Ta4Ti2Tl2NiO16 (R-3m) / ML-DFT (r2SCAN) / ε_elec from r2SCAN 5.62